formula; symmetry; method; resistivity times mean free path [×10⁻¹⁶ Ω m²]
Pd6InTe2; P-62m, no. 189; ML-DFT-r2SCAN; 21.0
Ba3Ag5; Cmcm, no. 63; ML-DFT-r2SCAN; 33.2
SrY4Zn7Ni5Ag2; P4/mmm, no. 123; ML-DFT-r2SCAN; 14.4
AlNiRh4Ga2; P4/mmm, no. 123; ML-DFT-r2SCAN; 28.1
Ca2Sr3Sn4; P21/c; ML-DFT-r2SCAN; 47.6
BaAu6Al2; P4/mmm, no. 123; ML-DFT-r2SCAN; 16.4
LaCu4Ag8; I4/mmm, no. 139; ML-DFT-r2SCAN; 16.0
Ca4Bi2As; I-42d, no. 122; ML-r²SCAN+rVV10; 37.0